Rough figures, taken from calculations and perturbed at random

- GaSb (F-43m), Cu migration by the interstitial mechanism, zinc-blende, charge +1: approximate r2SCAN migration barrier (in all three dimensions) 0.73 eV
- WSe2, -1 state of the interstitial N atom, bulk 2H: approximate r2SCAN migration barrier (within the (0 0 1) plane) 2.73 eV
- AlN (P63mc), Au_int^+1, wurtzite: approximate r2SCAN migration barrier (within the (0 0 1) plane) 1.15 eV
- bixbyite Sc2O3, -2 state of C(i): approximate r2SCAN long-range migration barrier (in all three dimensions) 1.94 eV
- BN (F-43m), interstitial K [+1], zinc-blende: approximate HSE06 migration energy (in all three dimensions) 1.87 eV
- MgO, N_O bound to a nearest-neighbour O vacancy in charge state +1, rock-salt: approximate r2SCAN migration barrier (in all three dimensions) 2.5 eV
- rhombohedral YOF, La atom at an interstitial site [+3]: approximate r2SCAN (remark: In r2SCAN the search met a form with two or more host atoms on other elements' sites, 3.7 eV under the path's top) rate-limiting migration barrier (within the (0 0 1) plane) 3.43 eV
- SiC, +2 state of the Zr interstitial, 3C: approximate r2SCAN (remark: If the spin changes on the way, to 2 unpaired electrons, the barrier in r2SCAN could be as low as 1.84 eV) activation energy for migration (in all three dimensions) 1.86 eV
- HfSiO4 (I41/amd), Pt in interstitial configuration, q = 0, zircon-type: approximate HSE06 migration enthalpy (along [0 0 1]) 0.75 eV
- Ti (P63/mmc), Si_Ti with a neighbouring V_Ti, hcp: approximate r2SCAN rate-limiting migration barrier (within the (0 0 1) plane) 0.69 eV
- C, interstitially diffusing Pd carrying total charge 0, diamond-cubic: approximate r2SCAN migration enthalpy (in all three dimensions) 3.8 eV
- Si, interstitial Fe with charge 0, diamond-cubic, unpaired electrons: 2: approximate HSE06 migration barrier (in all three dimensions) 0.45 eV
- Ge (Fd-3m), B_Ge–V_Ge complex, q = -1, diamond-cubic: approximate HSE06 (remark: At the lowest form or the saddle a carrier is only weakly bound, and spreads over much of the supercell) kinetic barrier to long-range diffusion (in all three dimensions) 2.23 eV
- InGaZnO4 (P2/m), Li migration by the interstitial mechanism, ordered crystalline, charge +1: approximate HSE06 migration energy (along [0 1 0]) 0.3 eV
- ZnS, interstitial Zr atom in charge state +2, zinc-blende: approximate HSE06 migration barrier (in all three dimensions) 1.12 eV
- bulk 2H-MoS2, B atom at an interstitial site in charge state +1: approximate r2SCAN migration barrier (within the (0 0 1) plane) 0.49 eV
- Ni (Fm-3m), ruthenium hopping via vacancies, fcc, on Ni's site, paired with a vacancy of Ni: approximate r2SCAN migration barrier (in all three dimensions) 1 eV
- ZrO2 (P42/nmc), Zn interstitial carrying total charge 0, tetragonal: approximate r2SCAN (remark: The r2SCAN search in the smaller supercell gave a path whose top lies 0.3 eV above this path's highest saddle in that same cell; With this defect the whole of the smaller supercell can distort from the tetragonal structure, and fall in r2SCAN by 1.5 eV; The lowest form's or the saddle's largest moves, in the smaller cell and then in HSE06, add up to over 0.8 Å, so HSE06's value is less sure) migration enthalpy (within the (0 0 1) plane) 1.16 eV
- SrTiO3 (I4/mcm), vacancy-mediated fluorine diffusion, tetragonal, on O's site, paired with a vacancy of O, charge +3: approximate r2SCAN (remark: The guest and the vacancy have formal charges of one sign, so they may repel, and be kept together only by the definition) migration barrier (in all three dimensions) 0.33 eV
- GaP (F-43m), S hopping via vacancies, zinc-blende, on P's site, paired with a vacancy of P, charge +2: approximate HSE06 (remark: The guest and the vacancy have formal charges of one sign, so they may repel, and be kept together only by the definition) migration barrier (in all three dimensions) 3.12 eV
- bulk 2H-WS2, Ga on interstitial sites in the +1 charge state: approximate r2SCAN (remark: r2SCAN's barrier changed by -0.15 eV from the smaller supercell to the larger, so it may not be converged in the cell's size) migration barrier (within the (0 0 1) plane) 1.35 eV
- YF3, O_int carrying total charge 0, orthorhombic: approximate r2SCAN hopping barrier for long-range diffusion (in all three dimensions) 0.98 eV
- TiC (Fm-3m), Co migration by the vacancy mechanism, rock-salt, on Ti's site, paired with a vacancy of Ti: approximate r2SCAN (remark: The search reached its limit of time before it had tried every likely hop, so a lower path is likelier than usual; The C atoms round a vacancy of Ti can bond to each other in many ways, of which a search meets only some) migration barrier (in all three dimensions) 6.02 eV
- TaN, Co_Ta with a neighbouring V_Ta, WC-type: approximate r2SCAN energy barrier for diffusion (excluding formation) (within the (0 0 1) plane) 2.79 eV